Estimated by a model fitted to DFT

- LuIr$_2$(110)/Ta$_2$N(10$\bar{1}$0) interface: ML-r2SCAN+rVV10 ideal work of separation 4.4 J/m²
- NbRu(101)/Cu$_3$TaS$_4$(110) interface: ML-r2SCAN+rVV10 (remark: this method failed a lab check: work of separation) ideal work of separation 2.4 J/m²
- SnO$_2$(100)/CaPtO$_3$(010) interface: ML-r2SCAN+rVV10 ideal work of separation 1.6 J/m²
- LiC(101)/CaCrO$_4$(101) interface: ML-r2SCAN+rVV10 ideal work of separation 0.8 J/m²